A fitted model's guesses for real and hypothetical materials (not calculations):

When Zn₄Ta₃ (P2₁/m) is calculated with ML-r²SCAN, the electronic DOS at the Fermi energy is 0.442 per eV per atom.